Estimates for ideal, clean interfaces

With surrogate r2SCAN+rVV10, we obtain for a LiTl(110) [Pm3̄m]/HfN(100) [Fm3̄m] junction a work of interfacial separation of 1.3 J/m².
With surrogate r2SCAN+rVV10, we obtain for a Ti₃Se₄(101̄0) [P6₃/m]/TmNiSb(110) [F4̄3m] junction (remark: this method failed a lab check: work of separation) a work of interfacial separation of 1.5 J/m².
With surrogate r2SCAN+rVV10, we obtain for a TiAl(110) [P4/mmm]/WSi₂(001) [I4/mmm] junction a work of interfacial separation of 3.5 J/m².
Calculations on an IrO₂(100) [P4₂/mnm]/Lu₂WO₆(101) [P2/c] junction with surrogate r2SCAN+rVV10 (remark: this method failed a lab check: work of separation) yield a work of interfacial separation of 2.5 J/m².
With surrogate r2SCAN+rVV10, we obtain for Pm-3m YAg(110) on Cmc21 Bi2GeO5(100) (remark: this method failed a lab check: work of separation) a work of interfacial separation of 2.6 J/m².
Calculations on Ni(001) on YPO4(100) (zircon structure) with surrogate r2SCAN+rVV10 (remark: this method failed a lab check: a work of adhesion's change between two substrates) yield a work of separation (WoS) of 1 J/m².
With surrogate r2SCAN+rVV10, we obtain for a Ca(100) [Fm3̄m]/Cu(111) [Fm3̄m] junction a work of interfacial separation of 2.1 J/m².
With surrogate r2SCAN+rVV10, we obtain for a PdCoO₂(0001) [R3̄m]/RbAlF₄(001) [P4/mbm] junction (remark: this method failed a lab check: work of separation) a work of interfacial separation of 0.4 J/m².
With surrogate r2SCAN+rVV10, we obtain for a Pb(100) [Fm3̄m]/Na₂S₅(011) [Pnma] junction (remark: this method failed a lab check: work of separation) a work of interfacial separation of 0.3 J/m².
Calculations on a CuAl₂(101) [I4/mcm]/InBi(001) [P4/nmm] junction with surrogate r2SCAN+rVV10 yield a work of interfacial separation of 0.8 J/m².
With surrogate r2SCAN+rVV10, we obtain for a Ca₃BiN(100) [Pm3̄m]/KHgF₃(100) [Pm3̄m] junction a work of interfacial separation of 3.3 J/m².
Calculations on a WSi₂(110) [I4/mmm]/V₂GaC(0001) [P6₃/mmc] junction with surrogate r2SCAN+rVV10 yield a work of interfacial separation of 5.3 J/m².
Calculations on a Sr₃V₂O₈(011̄2) [R3̄m]/LiBr(100) [Fm3̄m] junction with surrogate r2SCAN+rVV10 yield a work of interfacial separation of 0.7 J/m².
With surrogate r2SCAN+rVV10, we obtain for a ScSe(100) [Fm3̄m]/PaAs(100) [Fm3̄m] junction a work of interfacial separation of 0.9 J/m².
With surrogate r2SCAN+rVV10, we obtain for a PrPt₂(100) [Fd3̄m]/ZrPtGe(100) [Pnma] junction a work of interfacial separation of 4 J/m².
With surrogate r2SCAN+rVV10, we obtain for P42/mnm TiO2(100) on R-3 ZnSnF6(11-20) a work of interfacial separation of 1.1 J/m².